Machine-learning estimates, not calculations

At the ML-estimated hybrid DFT (HSE06) level, In on the Hf site adjacent to B on the Hf site in baddeleyite-type HfO2 shows a binding energy (positive if they attract) (between neutral defects) of 1.3 eV.
At the ML-predicted hybrid DFT (HSE06) level, C on O's site next to a vacancy of Si in alpha-quartz SiO2 (P3221) shows a binding energy (positive if they attract) (Fermi level at the valence band's top) of 10.2 eV.
According to ML-hybrid DFT (HSE06), Y on the Al site adjacent to P on the O site in theta-Al2O3 has a binding energy (positive if they attract) (P_O(+1) + Y_Al(0) → P_O–Y_Al(+1)) of 0.32 eV.
At the ML-estimated hybrid DFT (HSE06) level, Si on the Zr site adjacent to Al on the Zr site in monoclinic ZrO2 (P21/c, #14) shows a binding energy (positive if they attract) (Al_Zr(0) + Si_Zr(+1) → Al_Zr–Si_Zr(+1)) of 0.81 eV.